| Formula | Space group | Theory | Linear absorption coefficient (direct transitions, 589 nm) [per μm] |
|---|---|---|---|
| C$_{12}$H$_{18}$SrN$_{10}$O$_{10}$P$_2$ | P$\bar{1}$ | ML-r2SCAN+rVV10 shifted to the HSE06 gap | 0 |